* AuLa$_{3}$Pt$_{8}$ (11$\bar{2}$0) surface [R3m, no. 160]: ML-RPBE nitrogen adsorption energy calculated with the RPBE functional 0.2 eV
* BaBi$_{2}$Zr$_{2}$ (110) surface [I4/mmm, no. 139]: an ML model of the study of adsorption in HSE06+D4 (starting from r²SCAN+rVV10's structures) HSE06+D4 adsorption energy of sulfur -3.2 eV